At the ML-DFT (r2SCAN) level, BaAg2CuF8 [No. 82] shows a κ_min of 0.590 W/m·K.